ML-r²SCAN predicts that Hf₃C₂As (space group P6₃/mmc) has a predicted band gap of 0.00 eV.

ML-r²SCAN gives Ni2Rh (space group C2/c) a predicted band gap of 0.00 eV.